crystal	method	interface energy per unit area [J m-2]
ScCo2 contact to 4H-SiC(000-1)	ML-DFT-r2SCAN	1.4
YGe on GaP(110)	ML-DFT-r2SCAN	-0.4
PdGa contact to InP(100)	ML-DFT-r2SCAN	0.9
Ni2P contact to CdS(0001)	ML-DFT-r2SCAN	0.9
Ru on diamond(111)	ML-DFT-r2SCAN	3.9
Er3Si5 on AlGaN2(10-10)	ML-DFT-r2SCAN	0.2
Ti3Pt contact to AlGaAs2(001)	ML-DFT-r2SCAN	0.3
BaSi contact to O-terminated diamond(100)	ML-DFT-r2SCAN	-3.9
ScCu contact to Si(110)	ML-DFT-r2SCAN	-0.6
YCu5 contact to Si(100), with interfacial Be	ML-DFT-r2SCAN	0.4
GdSi contact to GaSb(110)	ML-DFT-r2SCAN	0.0
Mo2B contact to 4H-SiC(000-1)	ML-DFT-r2SCAN	2.5
PdGa5 on InGaAs2(001)	ML-DFT-r2SCAN	0.5
NiSi2 contact to ZnO(000-1)	ML-DFT-r2SCAN	-1.4
Ti2Ga3 contact to ZnO(000-1)	ML-DFT-r2SCAN	-1.6
HfMo2 on BP(110)	ML-DFT-r2SCAN	0.9
PdPb2 on Si(110), with segregated P	ML-DFT-r2SCAN	0.5
HfSi2 contact to SiGe(100)	ML-DFT-r2SCAN	1.1
TiN contact to Si(111), with interfacial Be	ML-DFT-r2SCAN	1.6
ScPt3 on GaAs(110)	ML-DFT-r2SCAN	0.5
Nb3Ge on InAlAs2(110)	ML-DFT-r2SCAN	0.7
Pd2Ga contact to 4H-SiC(0001)	ML-DFT-r2SCAN	1.5
VN contact to AlN(0001)	ML-DFT-r2SCAN	1.4
Cr contact to 3C-SiC(110)	ML-DFT-r2SCAN	2.6
VP4 on diamond(111)	ML-DFT-r2SCAN	3.2
Ru2P contact to GaP(110)	ML-DFT-r2SCAN	0.8
TiGa3 on Ga2AsSb(001)	ML-DFT-r2SCAN	1.0
RhO2 contact to diamond(110)	ML-DFT-r2SCAN	3.1
LaS contact to CdSe(0001)	ML-DFT-r2SCAN	-0.6
Ta3Au contact to Si(110)	ML-DFT-r2SCAN	0.5
Nb3Sb contact to AlGaAs2(001)	ML-DFT-r2SCAN	0.8
Ni2In3 contact to In2AsP(001)	ML-DFT-r2SCAN	0.8